Estimates, from a fitted model

Columns: ML-estimated forbidden gap [eV]; ML-estimated thermal conductivity [W/mK]
In7Li7O34P8: 5.20 3.83
Ba3S8SnY2: 2.60 0.89
AgGa0.7Al0.3Te2: 1.55 0.94
NaVP2S6: 1.59 1.86
Al2Cu2GeS6 (Cc): 2.52 1.61
Rb0.9Cs0.1Er2AsS7 (C2/c, no. 15): 2.43 0.92
Er7S6Cl9: 3.88 2.42
AlCdCuTe3: 1.92 1.65